Estimates for ideal, clean interfaces

compound	theory	remark	W_sep [J m⁻²]
Pm-3m VIr3(110) with a Fm-3m Rh(111) overlayer	ML-predicted r2SCAN+rVV10	-	5
Sc(0001) on TiSi2(111) (C54 structure)	ML-predicted r2SCAN+rVV10	this method has passed no lab check, and failed one on pairs that react	3.3
Fm-3m Mg2Sn(111) on Pm-3m CsPbCl3(100)	ML-predicted r2SCAN+rVV10	-	0.7
Fm-3m KH(100) with an I41/amd LuPO4(110) overlayer	ML-predicted r2SCAN+rVV10	-	0.3
F-43m InAs(100) with an I41/amd WB(001) overlayer	ML-predicted r2SCAN+rVV10	this method failed a lab check: work of separation	2.1
Pna21 CdP2(010) with a P-3m1 Co2AlSi2(0001) overlayer	ML-predicted r2SCAN+rVV10	this method failed a lab check: work of separation	0.8
Pm-3m LiTl(100) on Fm-3m MgO(100)	ML-predicted r2SCAN+rVV10	this method failed a lab check: work of separation	0.6
R-3m KLaS2(10-14) with an I4/mcm CuAl2(211) overlayer	ML-predicted r2SCAN+rVV10	this method failed a lab check: work of separation	0.9
Pm-3m ScAl3(111) with a Pm-3m YPt3(100) overlayer	ML-predicted r2SCAN+rVV10	-	4.5
P-62m CaP(10-10) with a P-3m1 Ta2C(01-11) overlayer	ML-predicted r2SCAN+rVV10	this method failed a lab check: work of separation	2.2
P21/c Bi2O3(010) with a Pna21 ZnGeN2(010) overlayer	ML-predicted r2SCAN+rVV10	-	1.1
P4/mmm FePd(101) with a Pm-3m VTc(110) overlayer	ML-predicted r2SCAN+rVV10	-	4.1
C2/m Pt3Si(11-1) with a Fm-3m Pd(110) overlayer	ML-predicted r2SCAN+rVV10	-	3.5
P212121 GeF2(100) with a Pm-3m TbMg(110) overlayer	ML-predicted r2SCAN+rVV10	this method failed a lab check: work of separation	2.5
I4/mmm HfH2(112) on Pnma TiSi(210)	ML-predicted r2SCAN+rVV10	-	2.5
I4/mmm Pt2Si(100) on R32 Ni3S2(10-11)	ML-predicted r2SCAN+rVV10	-	1.8
P213 CoSi(100) with a P63/mmc Mg(10-11) overlayer	ML-predicted r2SCAN+rVV10	-	2.4
Fd-3m ZrMo2(111) with a R-3c Ni3C(10-14) overlayer	ML-predicted r2SCAN+rVV10	-	5
Pnnm CaBr2(010) on P21/c LaTaO4(001)	ML-predicted r2SCAN+rVV10	-	0.5
P-3m1 MgAl2C2(10-11) with a R-3m RbLuS2(10-11) overlayer	ML-predicted r2SCAN+rVV10	-	0.6
Pm-3m YbHg(110) on F-43m TiNiSn(110)	ML-predicted r2SCAN+rVV10	this method failed a lab check: work of separation	2.4
I4/mcm Mo2B(211) on I4/mmm Ba3In2O6(001)	ML-predicted r2SCAN+rVV10	this method failed a lab check: work of separation	1.7
P3121 GaAsO4(0001) with a Pm-3m SrTl(111) overlayer	ML-predicted r2SCAN+rVV10	this method failed a lab check: work of separation	2.5
F-43m CdTe(110) with a P4/nmm TmOI(001) overlayer	ML-predicted r2SCAN+rVV10	-	0.2
P-1 Bi4O7(010) on R-3m CdCl2(0001)	ML-predicted r2SCAN+rVV10	-	0.2
C2/m Ni3Sn4(001) with a P63/mmc Ti2AlC(0001) overlayer	ML-predicted r2SCAN+rVV10	-	3.7
P4/mmm MnIr(112) on Pnma BaCO3(001)	ML-predicted r2SCAN+rVV10	this method failed a lab check: work of separation	0.9
Be(0001)/LaGaO3(010) (orthorhombic perovskite type) interface	ML-predicted r2SCAN+rVV10	this method failed a lab check: a work of adhesion's change between two substrates	2.1
Fd-3m ZrMo2(110) with a Pnma Ni3B(011) overlayer	ML-predicted r2SCAN+rVV10	-	5.7
P21/c Ag2SiS3(001) on I-42m Ag2BaGeS4(001)	ML-predicted r2SCAN+rVV10	-	0.6
F-43m DyNiSb(100) on I4/mmm Sr2TiO4(001)	ML-predicted r2SCAN+rVV10	-	1.3
Pm-3n Nb3Pt(110) on C2/m BaBiO3(10-1)	ML-predicted r2SCAN+rVV10	this method failed a lab check: work of separation	4.2